ML estimates for materials that may not exist:

Compound & Space group & Method & Estimated band gap [eV] \\
\hline
Ga$_{2}$HfO$_{5}$ & Cmcm & ML-HSE06 & 5.3 \\
BaCaHf$_{4}$MgHgO$_{12}$ & P1 & ML-HSE06 & 4.1 \\